# Machine-learning estimates for possibly hypothetical materials (not simulated directly)

C2 Ta1 Th1 (space group Pnma) by ML-DFT (r2SCAN) -> total DOS at the Fermi energy 0.337 per eV per atom
Au6 Ga2 Zr1 (space group C2/m) by ML-DFT (r2SCAN) -> total DOS at the Fermi energy 0.306 per eV per atom
Ir2 Ta1 Zr1 (space group I4/mmm) by ML-DFT (r2SCAN) -> total DOS at the Fermi energy 0.69 per eV per atom
Si5 V1 (space group C2/m) by ML-DFT (r2SCAN) -> total DOS at the Fermi energy 0.295 per eV per atom
C1 Rh3 Yb1 (space group Pm-3m) by ML-DFT (r2SCAN) -> total DOS at the Fermi energy 1.49 per eV per atom
O1 S1 Sn6 (space group R-3) by ML-DFT (r2SCAN) -> total DOS at the Fermi energy 0.204 per eV per atom
Cs2Hf3Pd9As3Ag4 (space group Pm) by ML-r2SCAN+rVV10 -> total DOS at the Fermi energy 0.329 per eV per atom
Be4 Cu1 (space group I4/m) by ML-DFT (r2SCAN) -> total DOS at the Fermi energy 0.171 per eV per atom